Calculated results with some random noise added

## α-Al2O3 (space group R-3c), N on O's site next to N on O's site
approximate HSE06 results
thermodynamic 0/-1 level above the valence band: 3.87 eV

## 4H-SiC (space group P63mc), complex of Ti substituting for Si and one O atom in an interstitial position at nearest-neighbour separation
approximate HSE06 results
transition level above valence band (+1/0): 0.59 eV

## polar orthorhombic HfO2, Ti substituting for Hf adjacent to Si at a site normally held by Hf
approximate HSE06 results
transition level for 0/-1 relative to the VBM: 3.65 eV